Estimated by a model fitted to DFT

MgF₂(100)/AgCoO₂(0001) junction
functional: ML-estimated r²SCAN+rVV10
W_sep: 0.3 J m⁻²

ScS(100)/NbSe₃(001) junction
functional: ML-estimated r²SCAN+rVV10
W_sep: 1.2 J m⁻²

SrSn(001)/Ti₂AlN(0001) junction
functional: ML-estimated r²SCAN+rVV10
W_sep: 2.1 J m⁻²

Cu₃Ge(001)/Bi₂GeTe₄(0001) junction
functional: ML-estimated r²SCAN+rVV10
remark: this method failed a lab check: work of separation
W_sep: 0.8 J m⁻²

NbPd₃(001)/NbAs₂(20-1) junction
functional: ML-estimated r²SCAN+rVV10
W_sep: 3.3 J m⁻²

Pnnm NiSb2(010) on Fm-3m Ag(111)
functional: ML-estimated r²SCAN+rVV10
W_sep: 1.4 J m⁻²

P21/m NbSe3(10-1) on Fm-3m Ir(111)
functional: ML-estimated r²SCAN+rVV10
W_sep: 1.4 J m⁻²

CoPt(001)/ZnGa₂Se₄(100) junction
functional: ML-estimated r²SCAN+rVV10
remark: this method failed a lab check: work of separation
W_sep: 1.9 J m⁻²